Surrogate-model predictions

Crystal & Functional & Remark & Work of separation [J/m²] \\
\hline
Cu (100) on an InP (100) substrate & surrogate r²SCAN+rVV10 & this method failed a lab check: work of separation & 2.6 \\
PtSb (10$\bar{1}$0) on an Ag$_2$SO$_4$ (011) substrate & surrogate r²SCAN+rVV10 & this method failed a lab check: work of separation & 1 \\
Pb (001) bonded to LiTaO$_3$ (10$\bar{1}$0) & surrogate r²SCAN+rVV10 & this method failed a lab check: a work of adhesion's change between two substrates & 0.4 \\
cubic C (111) on a CaCO$_3$ (0001) substrate & surrogate r²SCAN+rVV10 & - & 0.5 \\
Cu$_3$NbS$_4$ (100) on a Ca$_2$Ta$_2$O$_7$ (100) substrate & surrogate r²SCAN+rVV10 & - & 1 \\
Im-3m V(111) on P21/m V2O5(001) & surrogate r²SCAN+rVV10 & this method failed a lab check: work of separation & 5.1 \\
Cu$_6$Sn$_5$ (110) on a Sr$_2$Si (001) substrate & surrogate r²SCAN+rVV10 & this method failed a lab check: work of separation & 1.6 \\
Pd$_{20}$Te$_7$ (11$\bar{2}$0) on a Pt (110) substrate & surrogate r²SCAN+rVV10 & - & 3.1 \\